Estimates, from a fitted model

Columns: ML-estimated Debye temperature [K]; ML-estimated thermal conductivity [W m⁻¹ K⁻¹]
ScSiO3 is 640, 13.6
Ca0.3Mn0.7Se is 250, 2.21
LaSb2O is 230, 8.0
NbTa0.95Y0.05TiVZr is 230, 12.9
MnTaSi is 420, 6.4
YBi3 is 130, 17.2
Sb2Sr is 200, 1.25
Mn3BeGe is 450, 8.3
CsZnF3 is 270, 2.01
Zr6C5 [#12] is 620, 33.3
Sr2CuTe0.09W0.91O6 is 360, 2.46
Sm4RhB is 210, 1.21
PdGe4 [#68] is 300, 20.6
CuIr2Pb2Se6 is 170, 0.86
CeH7C0.98Cd0.02S2NO8 is 330, 1.69
Si2Ir2Rh is 340, 32.6